- Tl₅Te₂I (space group #140), (001) facet, from the bulk band edges: ML-r2SCAN+rVV10 E_vac − E_VBM 4.2 eV
- HfW₂/Cd₂SeTe(110) metal-semiconductor junction: ML-r²SCAN interface energy 0.9 J/m2
- NaGaSe₂ (space group #122), neutral sodium vacancy, Na-rich limit: ML-r2SCAN+rVV10 E_form 3.0 eV
- SrNiCeSe₃ (space group #63): ML-r²SCAN (remark: without LO-TO splitting) highest Γ-point phonon frequency 219 1/cm